Approximate values: calculated results with some random noise added.

Question: For diffusion of Ta-site Sn via Ta vacancies in bcc Ta, what is the E_bind of the vacancy-impurity complex (attractive if > 0) in approximate r²SCAN? Answer: 0.31 eV.
The predicted charge-state transition level (-/0) referenced to the VBM for Ti on Al's site in alpha-Al2O3 (R-3c), using approximate PBE0, is about 6.47 eV.
The approximate r²SCAN functional places the segregation energy E_seg from the Al0.5Ga0.5As interior for an interstitial chlorine atom at the interface of Al0.5Ga0.5As grown on (001)-oriented GaAs (1.56·10¹⁴ at./cm²) at 0.0 eV.
The approximate r²SCAN functional places the upper-bound migration barrier for 3D percolation for As_{i} migration in bulk 2H-WSe2 (net charge 0, unpaired electrons: 1) at about 2.95 eV.
Our approximate r²SCAN estimate of the single-vacancy formation energy for diffusion of Ni-site Au via Ni vacancies in fcc Ni is 1.65 eV.
The approximate HSE06 value of the charge-state transition level (3+/7+) referenced to the VBM for C on O's site next to Ta on Hf's site in HfZrO4 (Pc, an ordered alloy) (remark: the host may rearrange around C_O–Ta_Hf(+7); C_O–Ta_Hf(+7) may not be converged) is 2.37 eV.
Approximate r²SCAN with HSE06 band edges puts the Schottky barrier Φp for NiGe on AlP(001) (remark: this method failed a lab check: a barrier's change between two contacts on one III–V crystal; this method failed a lab check: a barrier's change between two nitrides or other such compounds on Si or Ge) at 1.76 eV.
For Sn substituting for Ga or In at the In0.5Ga0.5As/InP(001) interface (1.43·10¹⁴ at./cm²), the segregation energy E_seg from the InP interior at the approximate r²SCAN level of theory is about -0.18 eV.
Within the approximate HSE06 + spin-orbit coupling approximation, the valence band offset (Hg0.3125Zn0.6875Se0.9375Te0.0625 relative to Hg0.375Zn0.625S0.375Se0.625) for Hg0.3125Zn0.6875Se0.9375Te0.0625/Hg0.375Zn0.625S0.375Se0.625 on ZnSe(001) takes the value about 0.21 eV.
The approximate HSE06 value of the binding energy (neutral defects, energy cost of separating the pair) for S replacing O complexed with Mg replacing Ga (SO–MgGa) in beta-Ga2O3 is 1.60 eV.
For the band offset shift (In0.5Al0.5As − In0.5Ga0.5As) of Sb in place of As at the interface of In0.5Al0.5As on In0.5Ga0.5As(001) (0.72×10¹⁴ per cm²), approximate r²SCAN yields 0.00 eV.
The binding energy (neutral defects, energy cost of separating the pair) that approximate HSE06 assigns to Si replacing Hf complexed with La replacing Hf (SiHf–LaHf) in ferroelectric orthorhombic HfO2 is about 0.64 eV.
The approximate r²SCAN+rVV10 with HSE06 band edges valence band offset (BeS relative to SrZrO3) for cubic BeS(110)/orthorhombic SrZrO3(001) is about 2.37 eV.
For diffusion of Ru-site Zn via Ru vacancies in hcp Ru, the single-vacancy formation energy expected from approximate r²SCAN is about 2.8 eV.
Density functional theory with approximate r²SCAN puts the E_bind of the vacancy-impurity complex (attractive if > 0) for diffusion of Al-site In via Al vacancies in fcc Al at about 0.3 eV.
Q: What is the approximate r²SCAN band offset shift (In0.5Al0.5As − InP) for Cl as an interstitial at the interface of In0.5Al0.5As on InP(001) (1.43×10¹⁴ per cm²) (remark: a nearly equal site gives another shift)? A: about -0.1 eV.
